# Values estimated by a neural network for known or invented materials (not calculations)

TaMoCr6 [Pmm2] by ML-r2SCAN => cohesive energy with SOC 4.10 eV atom⁻¹
Sc6GeAs2Po3 [Amm2] by ML-r2SCAN => cohesive energy with SOC 4.34 eV atom⁻¹
Ba12TaGa4Ru [R-3m] by ML-r2SCAN => cohesive energy with SOC 2.81 eV atom⁻¹
LuRhSn [Pnma] by ML-r2SCAN => cohesive energy with SOC 5.06 eV atom⁻¹